{"compound": "In in the Pd matrix (T = 750 K)", "method": "ML-r2SCAN", "GB segregation free energy [eV]": -0.1}
{"compound": "S in hcp Co at 850 K", "method": "ML-r2SCAN", "GB segregation free energy [eV]": -0.9}
{"compound": "C in Ni at 750 K", "method": "ML-r2SCAN", "GB segregation free energy [eV]": -0.8}
{"compound": "Mn dissolved in Co (hcp) at 900 K", "method": "ML-r2SCAN", "GB segregation free energy [eV]": -0.2}
{"compound": "Au in Ir at 650 K", "method": "ML-r2SCAN", "GB segregation free energy [eV]": -0.7}
{"compound": "Zn dissolved in Co (hcp) at 450 K", "method": "ML-r2SCAN", "GB segregation free energy [eV]": -0.1}
{"compound": "P in the Cu matrix (T = 750 K)", "method": "ML-r2SCAN", "GB segregation free energy [eV]": -0.8}
{"compound": "Pd in Al at 550 K", "method": "ML-r2SCAN", "GB segregation free energy [eV]": -0.4}
{"compound": "Tc in Cu at 750 K", "method": "ML-r2SCAN", "GB segregation free energy [eV]": -0.3}
{"compound": "Tc in the Al matrix (T = 500 K)", "method": "ML-r2SCAN", "GB segregation free energy [eV]": -0.3}
{"compound": "F in the Ni matrix (T = 500 K)", "method": "ML-r2SCAN", "GB segregation free energy [eV]": -1.5}
{"compound": "Br in the Ti matrix (T = 700 K)", "method": "ML-r2SCAN", "GB segregation free energy [eV]": -0.5}
{"compound": "Ba in Ti at 600 K", "method": "ML-r2SCAN", "GB segregation free energy [eV]": -0.6}
{"compound": "Zr in the Mo matrix (T = 600 K)", "method": "ML-r2SCAN", "GB segregation free energy [eV]": -0.6}
{"compound": "Mn in the Ag matrix (T = 700 K)", "method": "ML-r2SCAN", "GB segregation free energy [eV]": 0.0}
{"compound": "As in the Rh matrix (T = 400 K)", "method": "ML-r2SCAN", "GB segregation free energy [eV]": -0.9}